| Compound | Symmetry | Functional | m_h [m0] |
|---|---|---|---|
| Zn8TeSe2S5 | Pc | ML-r2SCAN meta-GGA | 0.79 |